Neural-network predictions for possibly hypothetical materials (not simulated directly)

Y4TaCuAu4 (Pm) | ML-r2SCAN | E_coh with spin-orbit coupling 4.82 eV/atom